Surrogate-model predictions for real and hypothetical materials (not simulated directly):

CuO6PdSr3 (C2/c, monoclinic) was studied in ML-r2SCAN and HSE06, where its sub-bandgap reflectance equals 0.128.
Within ML-HSE06 hybrid DFT, DyFe3O12S2 (P-4, tetragonal) is found to have a sub-bandgap reflectance of 0.091.